orthorhombic Y$_{2}$Au$_{3}$Ag$_{3}$ (Cmcm)
functional: ML-DFT-r2SCAN
ε$_{2}$ at 3 eV excluding the intraband (Drude) term: 6.84

Ru12Bi (I4/mmm)
functional: ML-DFT-r2SCAN
ε$_{2}$ at 3 eV excluding the intraband (Drude) term: 25.3

tetragonal CrMn$_{3}$Ba$_{8}$N$_{9}$ (P4/mmm)
functional: ML-DFT-r2SCAN
ε$_{2}$ at 3 eV excluding the intraband (Drude) term: 5.26

Sr2Au6GaSi2 (C2/c)
functional: ML-DFT-r2SCAN
ε$_{2}$ at 3 eV excluding the intraband (Drude) term: 9.0

hexagonal TaSc$_{2}$YN$_{4}$ (P6$_{3}$/mmc)
functional: ML-DFT-r2SCAN
ε$_{2}$ at 3 eV excluding the intraband (Drude) term: 4.16

cubic SnCoPtLa (F-43m)
functional: ML-DFT-r2SCAN
ε$_{2}$ at 3 eV excluding the intraband (Drude) term: 10.8

triclinic Au$_{5}$Ag$_{5}$Al$_{2}$ (P-1)
functional: ML-DFT-r2SCAN
ε$_{2}$ at 3 eV excluding the intraband (Drude) term: 6.71

HoCd (Pm-3m)
functional: ML-DFT-r2SCAN
ε$_{2}$ at 3 eV excluding the intraband (Drude) term: 11.8

orthorhombic Sn$_{2}$Pd$_{8}$Sc (Immm)
functional: ML-DFT-r2SCAN
ε$_{2}$ at 3 eV excluding the intraband (Drude) term: 11.8

ScRuPdIn (F-43m)
functional: ML-DFT-r2SCAN
ε$_{2}$ at 3 eV excluding the intraband (Drude) term: 13.7

tetragonal Ga$_{3}$AgPd$_{4}$Sr$_{2}$ (P-4m2)
functional: ML-DFT-r2SCAN
ε$_{2}$ at 3 eV excluding the intraband (Drude) term: 6.67

orthorhombic Ru$_{2}$Au$_{3}$Ag$_{3}$ (Cmcm)
functional: ML-DFT-r2SCAN
ε$_{2}$ at 3 eV excluding the intraband (Drude) term: 11.8

Sr4Mg5Cu3PdAu3 (P4/mmm)
functional: ML-DFT-r2SCAN
ε$_{2}$ at 3 eV excluding the intraband (Drude) term: 5.06

TbNiGe3 (Cmmm)
functional: ML-DFT-r2SCAN
ε$_{2}$ at 3 eV excluding the intraband (Drude) term: 15.1

tetragonal Cu$_{3}$YSi (P4/nmm)
functional: ML-DFT-r2SCAN
ε$_{2}$ at 3 eV excluding the intraband (Drude) term: 7.51

orthorhombic Pu$_{2}$O$_{2}$Cl$_{5}$ (Cmmm)
functional: ML-r²SCAN+U+rVV10
ε$_{2}$ at 3 eV excluding the intraband (Drude) term: 1.41

rhombohedral Y$_{8}$Ge$_{3}$BiTe$_{3}$ (R-3m)
functional: ML-r²SCAN+rVV10
ε$_{2}$ at 3 eV excluding the intraband (Drude) term: 9.1

orthorhombic Ga$_{2}$AgMg$_{6}$ (Fmmm)
functional: ML-DFT-r2SCAN
ε$_{2}$ at 3 eV excluding the intraband (Drude) term: 6.19

orthorhombic InAgLa$_{2}$ (Pmm2)
functional: ML-DFT-r2SCAN
ε$_{2}$ at 3 eV excluding the intraband (Drude) term: 9.0

Zr5InFe2Sn3Pd2 (Amm2)
functional: ML-DFT-r2SCAN
ε$_{2}$ at 3 eV excluding the intraband (Drude) term: 17.4

orthorhombic VCo$_{2}$Te$_{2}$ (Pnma)
functional: ML-DFT-r2SCAN
ε$_{2}$ at 3 eV excluding the intraband (Drude) term: 15.2

orthorhombic CrTbC$_{2}$ (Pnma)
functional: ML-DFT-r2SCAN
ε$_{2}$ at 3 eV excluding the intraband (Drude) term: 11.6

RhCu7 (Fm-3m)
functional: ML-DFT-r2SCAN
ε$_{2}$ at 3 eV excluding the intraband (Drude) term: 9.5

rhombohedral CuNi$_{8}$Ca$_{3}$ (R3m)
functional: ML-DFT-r2SCAN
ε$_{2}$ at 3 eV excluding the intraband (Drude) term: 9.6

tetragonal Rh$_{5}$VSc$_{4}$ (P4/mmm)
functional: ML-DFT-r2SCAN
ε$_{2}$ at 3 eV excluding the intraband (Drude) term: 10.3

Sr3Fe2Si2 (C2/m)
functional: ML-r²SCAN+rVV10
ε$_{2}$ at 3 eV excluding the intraband (Drude) term: 8.5

cubic MgFeBaAl (F-43m)
functional: ML-DFT-r2SCAN
ε$_{2}$ at 3 eV excluding the intraband (Drude) term: 10.0

Cu3Mg2Y7 (R-3m)
functional: ML-DFT-r2SCAN
ε$_{2}$ at 3 eV excluding the intraband (Drude) term: 8.2

orthorhombic Zn$_{6}$VAu$_{5}$ (Cmmm)
functional: ML-DFT-r2SCAN
ε$_{2}$ at 3 eV excluding the intraband (Drude) term: 12.7

tetragonal Ag$_{3}$In$_{6}$Te$_{8}$Se$_{4}$ (P-42m)
functional: ML-DFT-r2SCAN
ε$_{2}$ at 3 eV excluding the intraband (Drude) term: 6.37

Ba2Sr4Zn15Cu4Au8 (Pm)
functional: ML-DFT-r2SCAN
ε$_{2}$ at 3 eV excluding the intraband (Drude) term: 7.9

orthorhombic IrNiTa (Ama2)
functional: ML-DFT-r2SCAN
ε$_{2}$ at 3 eV excluding the intraband (Drude) term: 25.0